Ra2FeTaO6 in Fm-3m, (111) surface
functional: ML-r²SCAN+U
surface energy per unit area: 1.2 J/m²

Ba4HfSn5O16 in No. 8
functional: ML-r²SCANh
E_f: -2.5 eV per atom

CuScO2 in No. 194, fluorine at the oxygen position (F_O), in the growth that favours it most
functional: ML-r²SCAN with HSE06 band edges
remark: further charges may be stable
ΔHf (EF = E_VBM + Eg/2): 2.2 eV

Zr6PdIn in No. 12
functional: ML-DFT-r2SCAN
modulus of rigidity: 39 GPa